Estimated by a model fitted to DFT

formula; symmetry; case; functional; remark; result
β-Si3N4; -; nearest-neighbor pair of a Fe_i interstitial and a Si atom occupying a N site; ML-HSE06; -; equilibrium binding energy at mid-gap 1.16 eV
InGaZnO4; P2/m; complex of Sb substituting for Ga and Sn occupying one In site at nearest-neighbour separation, an ordered alloy; ML-HSE06; -; neutral complex dissociation energy -0.61 eV
alpha-quartz SiO2; -; Si vacancy beside a Ca_Si substitution; surrogate HSE06; -; binding energy (Fermi level at mid-gap) 2.96 eV
monoclinic HfO2; -; B_Hf substitution paired with B substituting for Hf; estimated HSE06; -; binding energy of the neutral pair 1.57 eV
bixbyite In2O3; -; Li-on-In substitution immediately neighbouring a single Cu atom replacing In; ML-estimated HSE06; shallow levels aren't counted; -1/-2 ionization level above the VBM 1.59 eV
CuAu-I ordered InGaAs2; P-4m2; nearest-neighbor pair of interstitial Be and Cd substituting for In, an ordered alloy; ML-estimated HSE06; -; fixed-charge binding energy for Cd_In(-1) + Be_i(+2) → Cd_In–Be_i(+1) 0.85 eV
hexagonal La2O3; -; C substituting for La in the first coordination shell of one F atom in an interstitial position; ML-HSE06; -; energy released by the reaction C_La(+2) + F_i(0) → C_La–F_i(+2) 0.86 eV
CaF2; Fm-3m; interstitial Si atoms with charge +2, fluorite-type; ML-estimated r2SCAN; -; hopping barrier for long-range diffusion 1.55 eV
rhombohedral LaAlO3; -; extra, interstitial C atom beside a missing O atom; ML-estimated HSE06; -; binding energy of the pair in charge state +2 1.71 eV
tetragonal ZrO2; P42/nmc, no. 137; interstitial vanadium diffusion, q=+2; estimated r²SCAN; -; migration barrier 2.3 eV
HfZrO4; Pc; one La atom in place of a host Hf atom adjacent to a single Hf vacancy, an ordered alloy; ML-HSE06; shallow levels aren't counted; ε(+1/0) referenced to the valence band edge 0.79 eV
hexagonal BN; -; C_B-Ta_B pair; estimated HSE06; -; stabilization energy of the pair in C_B(+1) + Ta_B(+2) → C_B–Ta_B(+3) -1.48 eV
diamond-cubic Ge; Fd-3m; Ag-on-Ge substitution paired with interstitial Fe at nearest-neighbour distance; estimated HSE06; shallow levels aren't counted; E(0/-1) − E_VBM 0.44 eV
silicon; -; S on Si's site next to interstitial Mn; ML-HSE06; -; pair binding energy at total charge 0 1.5 eV
quartz-type GeO2; -; H atom at an interstitial site in charge state -1; surrogate r2SCAN; -; activation energy for migration 0.88 eV
BeO; -; Ge atom at an interstitial site in the +4 charge state, wurtzite; ML-HSE06; -; migration barrier 2.94 eV
SiGe, ordered as zinc blende (the real alloy is random); -; gold on the silicon site paired with an extra, interstitial manganese atom; ML-predicted HSE06; -; complex binding energy for total charge +1 1.1 eV
tetragonal SnO; -; complex of the Ga_Sn substitutional defect and Hf substituting for Sn at nearest-neighbour separation; ML-estimated HSE06; -; reaction energy gain for Ga_Sn(-1) + Hf_Sn(0) → Ga_Sn–Hf_Sn(-1) 0.07 eV
beta-Ga2O3; -; vanadium interstitial adjacent to a substitutional molybdenum impurity at the gallium site; estimated HSE06; -; binding energy of the complex (n-type limit, E_F = E_c, energy cost of separating the pair) 0.7 eV
4H-SiC; -; nearest-neighbour pair of Ga occupying one C site and the Ti-on-Si substitution; ML-estimated HSE06; -; fixed-charge binding energy for Ga_C(0) + Ti_Si(0) → Ga_C–Ti_Si(0) 0.62 eV
zinc-blende AlAs; F-43m; Ge on Al's site next to interstitial Cu; ML-HSE06; -; fixed-charge binding energy (q = +2) -0.34 eV
zinc-blende GaAs; -; Ga on the As site paired with an extra, interstitial Na atom; ML-estimated HSE06; -; pair binding energy at total charge +1 0.27 eV
θ-Al2O3; C2/m; Ti_Al substitution paired with interstitial Ni; ML-HSE06; -; binding energy of the complex formed via Ti_Al(+1) + Ni_i(+1) → Ti_Al–Ni_i(+2) -0.5 eV
rutile SnO2; -; nearest-neighbor pair of a Na_i interstitial and a Cl interstitial; ML-HSE06; -; neutral complex dissociation energy -0.08 eV